Machine-learning estimates, not calculations

## silicon, Co atom at an interstitial site beside Cr substituting for Si
ML-HSE06 results
binding energy (positive if they attract) (between neutral defects): 0.41 eV

## h-BN, Cu on B's site next to interstitial Cu
estimated HSE06 results
binding energy with the Fermi level at the conduction band's bottom: 1.1 eV

## rutile SnO2 [P42/mnm], Cl at a site normally held by O in the first coordination shell of the In-on-Sn substitution
estimated HSE06 results
complex binding energy for total charge +3: 0.64 eV

## 4H-SiC [P63mc], iodine at a carbon site paired with an antimony atom occupying a carbon site
estimated HSE06 results
binding energy associated with I_C(+1) + Sb_C(+1) → I_C–Sb_C(+2): -0.42 eV

## β-Ga2O3, nearest-neighbour configuration of one Li atom in place of a host Ga atom and C substituting for Ga
ML-estimated HSE06 results
fixed-charge binding energy for C_Ga(+1) + Li_Ga(+1) → C_Ga–Li_Ga(+2): 1 eV

## ferroelectric orthorhombic HfO2, nearest-neighbour pair of N on the O sublattice and the N_O substitutional defect
surrogate HSE06 results
binding energy (positive if they attract) (N_O(+1) + N_O(+1) → N_O–N_O(+2)): 3.03 eV

## HfZrO4 [Pc], P_O-Li_i complex, an ordered alloy
estimated HSE06 results
binding energy when E_F lies at mid-gap: 0.4 eV

## periclase (MgO), S-on-O substitution with S at a site normally held by O as its nearest neighbour
ML-estimated HSE06 results
defect-pair binding energy for S_O(+2) + S_O(+2) → S_O–S_O(+4): 0.81 eV

## alpha-quartz SiO2 [P3221], Ca on Si's site next to interstitial Na
ML-HSE06 results
energy lowering upon pairing, Ca_Si(-1) + Na_i(+1) → Ca_Si–Na_i(0): 1.82 eV

## θ-Al2O3, Na on Al's site next to Se on O's site
ML-HSE06 results
binding energy (positive if they attract) (Fermi level at mid-gap): 0.37 eV

## anatase TiO2, nearest-neighbor pair of interstitial hydrogen and lithium on the titanium site
surrogate HSE06 results
Fermi-level-dependent binding energy at the host's own trapped hole's level: 0.33 eV

## wurtzite GaN [P63mc], substitutional La on the Ga site in the first coordination shell of Si occupying one Ga site
surrogate HSE06 results
binding energy of the +1 complex: 0.21 eV

## rhombohedral LaAlO3, one In atom in place of a host La atom with Re substituting for La as its nearest neighbour
ML-HSE06 results
pair binding energy at total charge +2: 0.16 eV

## cuprite Cu2O, complex of substitutional Hf on the Cu sublattice and a F interstitial
ML-HSE06 results
binding energy of the pair in charge state 0: 1.11 eV

## zinc-blende GaP, substitutional Nb on the Ga site immediately neighbouring substitutional In on the Ga site
ML-estimated HSE06 results
complex binding energy for total charge -1: 0.06 eV

## monoclinic ZrO2 [P21/c], nearest-neighbor pair of Mo at a Zr site and Ge on the Zr site
estimated HSE06 results
binding energy (positive if they attract) (Ge_Zr(-2) + Mo_Zr(-1) → Ge_Zr–Mo_Zr(-3)): -0.26 eV

## alpha-quartz GeO2 [P3121], nearest-neighbour configuration of Hf on the Ge sublattice and La at a site normally held by Ge
ML-predicted HSE06 results
reaction energy gain for Hf_Ge(0) + La_Ge(+1) → Hf_Ge–La_Ge(+1): 0.75 eV

## zinc-blende ZnS [F-43m], W_Zn-Mn_i complex
estimated HSE06 results
binding energy (positive if they attract) (W_Zn(+2) + Mn_i(+1) → W_Zn–Mn_i(+3)): -0.58 eV

## C [Fd-3m], In on C's site next to S on C's site
ML-HSE06 results
complex binding energy, In_C(-1) + S_C(+1) → In_C–S_C(0): 1.4 eV

## diamond-cubic Ge [Fd-3m], nearest-neighbour pair of the Ga_Ge substitutional defect and an interstitial Cr atom
surrogate HSE06 results
binding energy (positive if they attract) (between neutral defects): 1.23 eV

## InGaZnO4 [P2/m], nearest-neighbour configuration of Zr on the Zn sublattice and a vacant Ga site, an ordered alloy
ML-predicted HSE06 results
fixed-charge binding energy for Zr_Zn(+2) + v_Ga(-3) → Zr_Zn–v_Ga(-1): 2.4 eV

## 2H-MoS2 [P63/mmc], complex of substitutional Re on the Mo site and a single Re atom replacing Mo at nearest-neighbour separation
surrogate HSE06 results
energy released by the reaction Re_Mo(0) + Re_Mo(0) → Re_Mo–Re_Mo(0): 0.26 eV

## Si2N2O [Cmc21], nearest-neighbor pair of N at an O site and Mg at a Si site
ML-HSE06 results
binding energy (positive if they attract) (Mg_Si(-1) + N_O(0) → Mg_Si–N_O(-1)): 0.87 eV

## hexagonal La2O3 [P-3m1], F_O substitutional defect adjacent to Cd at a site normally held by La
ML-predicted HSE06 results
Fermi-level-dependent binding energy at the conduction band's bottom: 0.22 eV